Estimates, from a fitted model

# ML-estimated electron affinity EA [eV]; ML-estimated forbidden gap [eV]; ML-estimated Debye temperature θ_D [K]
SrSe0.6S0.4 is 1.95, 3.88, 282
K2ZrAg2S4 is 1.93, 2.56, 219
rhombohedral dicobalt trisulfide [R-3c] is 4.77, 0.47, 461
Mo4O9 is 4.67, 1.20, 562
K5MoCl9 is 3.42, 2.10, 196
Cu0.7Tl0.3SbS2 is 3.41, 1.32, 227
Hg2.73Ga0.0522In0.1278N2 is 4.26, 0.98, 155